compound, symmetry, functional, mean imaginary dielectric constant ε₂ due to interband transitions at wavelengths of 800 to 2500 nm
BaSc3Ni2Sb4S, C2/c, ML-r2SCAN, 16
monoclinic Sr3Pd4In7, C2/m, ML-r2SCAN, 49
tetragonal SiLaSn6, P4/mmm, ML-r2SCAN, 72
Nb6CrFe, I4/mmm, ML-r2SCAN, 59